Machine-learning estimates, not calculations

{"compound": "Cmcm CrB(111) on R-3m CaUO4(01-12)", "method": "ML-predicted r²SCAN+rVV10", "remark": "this method failed a lab check: work of separation", "work of separation [J/m²]": 1.58}